ML-r2SCAN gives tetragonal lanthanum iridium boride LaIr4B4(310) surface (space group No. 86) an E_vac − E_F of 4.39 eV. ML-r2SCAN predicts that orthorhombic cesium erbium germanide CsEr4Ge4(011) surface (space group No. 62) has an E_vac − E_F of 2.71 eV. ML-r2SCAN gives orthorhombic Fe-Pt-Ga compound Fe3Pt4Ga(112) surface (space group No. 47) an E_vac − E_F of 4.89 eV. ML-r2SCAN predicts that monoclinic titanium chromium gallium carbide Ti2Cr4Ga3C3(11-1) surface (space group No. 15) has an E_vac − E_F of 4.14 eV. ML-r2SCAN gives rhombohedral Y2SiS(11-20) surface (space group No. 160) an E_vac − E_F of 3.16 eV. ML-r2SCAN predicts that tetragonal Zr-Sr-Al compound Zr3Sr4Al13(115) surface (space group No. 123) has an E_vac − E_F of 3.50 eV. ML-r²SCAN+rVV10 gives orthorhombic thorium germanide ThGe2(111) surface (space group No. 65) an E_vac − E_F of 3.77 eV. ML-r2SCAN predicts that cubic Mg-Ni compound MgNi(100) surface (space group No. 227) has an E_vac − E_F of 3.90 eV.